fwiw the ML-estimated thermal conductivity of the bismuth tantalum selenide Bi$_{2}$Ta$_{3}$Se$_{9}$ is 4.25 W/(m K)